| crystal | space group | case | functional | remark | result |
|---|---|---|---|---|---|
| MnHgPoAs4O14 | P212121 | - | ML-r2SCAN+U+rVV10 | - | estimated energy band gap 2.10 eV |
| Pnnm FeAs2(101) on R-3m Ge4As2Te7(0001) | - | - | ML-r2SCAN+rVV10 with HSE06 band edges | - | valence band discontinuity ΔE_v (positive if higher in FeAs2) -0.51 eV |
| Al2O3 covered by Pt3La | - | - | ML-r2SCAN | a learned potential made the glass; this method failed a lab check | gate electrode EWF 4.19 eV |
| Mg2SiTe4 | Pnma | magnesium-on-silicon antisite defect (MgSi), in the growth that favours it most | ML-r2SCAN with HSE06 band edges | further charges may be stable | defect formation enthalpy with the Fermi energy at midgap 0.93 eV |
| SrCuP2O7 | P21/c | at 300 K | ML-r2SCAN | - | isotopically pure lattice thermal conductivity 2.66 W/(m K) |
| Ag4Pd5P5 | Cmcm | - | ML-PBEsol | - | electron-phonon resistivity at 300 K 53 μΩ-cm |
| Si2MoAs3P3WO22 | I222 | at 300 K | ML-r2SCAN+U | - | isotopically pure lattice thermal conductivity 1.52 W/(m K) |
| glassy (Ga2O3)0.87(Al2O3)0.08(La2O3)0.05 | - | - | ML-r2SCAN | a learned potential made the glass | form. energy -2.40 eV atom⁻¹ |
| ZrO2 covered by Y3Ga | - | - | ML-r2SCAN | a learned potential made the glass | unrelaxed work of adhesion 4.41 J/m² |
| monolayer MoS2 in contact with NbS2 | - | - | ML-r2SCAN+rVV10 | - | rigid work of separation 0.32 J/m² |
| Mg6B11N2 | R-3m | (0001) surface | ML-LDA | - | work function Φ 4.28 eV |
| FrF3 (001) | P212121 | - | ML-r2SCAN | - | surface energy 0.13 J/m² |
| NbFe7Co24 | Pm-3m | - | ML-r2SCAN | - | heat of formation -0.01 eV atom⁻¹ |
| V-doped Ru at 850 K | - | - | ML-r2SCAN | - | free energy of solute segregation to grain boundaries -0.18 eV |
| Na2Ga2SeS3 | C2 | neutral selenium-site vacancy (VSe), Se-rich | ML-r2SCAN | - | defect formation energy 2.89 eV |
| Sn5TiN6 (10-10) | P3m1 | - | an ML model of the study of adsorption in HSE06 (starting from r2SCAN's structures) | - | E_ad of N using HSE06 1.41 eV |
| KLaSe2 | R-3m | lanthanum-site vacancy (VLa), in the growth that favours it most | ML-r2SCAN+rVV10 with HSE06 band edges | further charges may be stable | defect formation enthalpy with the Fermi energy at midgap 2.29 eV |
| glassy PO1.024N0.984 | - | - | ML-r2SCAN | a learned potential made the glass | ε(0) 6.58 |
| Hg0.625Cd0.375Te/CdS0.125Te0.875 on MgS0.125Te0.875(001) | - | - | ML-HSE06 with spin–orbit coupling | this method failed a lab check | valence band discontinuity ΔE_v (positive if higher in Hg0.625Cd0.375Te) 0.39 eV |
| TiZn2Cs | P4/mmm | (001) surface | ML-r2SCAN | - | surface energy 0.16 J/m² |
| LiLuTe2 | P-3m1 | (0001) surface | ML-r2SCAN | - | surface energy 0.33 J/m² |
| monolayer Bi2Se3 in contact with TiSe2 | - | - | ML-r2SCAN+rVV10 | - | rigid work of separation 0.25 J/m² |
| Tl3Ga2O5(OH)5 (150) | Pmn21 | - | ML-r2SCAN+rVV10 | - | surface energy 0.98 J/m² |
| interface of InxGa1−xAs (x = 0.5) with MgS1−xSex (x = 0.375), (001) orientation, at the in-plane lattice constant of InP | - | - | ML-HSE06 with spin–orbit coupling | this method failed a lab check | valence band discontinuity ΔE_v (positive if higher in In0.5Ga0.5As) 1.99 eV |